ML ZrS2 contacted by Sn (100)
functional: ML-r2SCAN+rVV10
rigid work of separation: 0.5 J/m²